A fitted model's guesses (not first-principles results):

We ran ML-DFT (r2SCAN) on B2BaRuS6 (R-3) and found that its spin wave (SW) bandwidth WSW is 33 meV.

When ordered La2Al0.5Ga0.5Cr2 (P3m1) is calculated with ML-DFT (r2SCAN), the interband part of Im ε(ω) at a photon energy of 1.5 eV is 29.5.

When amorphous Al45Ga33N22 at 2.439 g/cm³ is calculated with ML-r2SCAN+rVV10 (remark: a learned potential made the glass; the potential biases the coordination), the average number of nearest neighbors per atom is 4.6.

When SrNbAlF9 (C2) is calculated with ML-r2SCAN shifted to the HSE06 gap, the photon energy hν at the 10 per micron onset of direct absorption is 7.37 eV.

When BaSr4Al5Sc (P-6m2) is calculated with ML-DFT (r2SCAN), the formation enthalpy with spin-orbit coupling is -0.22 eV/atom.

We ran ML-r2SCAN+U on FeHO5Se (C2/c) and found that its estimated band gap volume deformation potential is 0.05 eV.

When Mg4Rh3Zn (I4/mmm) is calculated with ML-DFT (r2SCAN), the Drude plasma energy (maximum over directions) is 5.14 eV.

When Zn3Be9O16 (P-4m2) is calculated with ML-r2SCAN+U and HSE06, the max. longitudinal piezo coefficient e is 0.20 C/m2.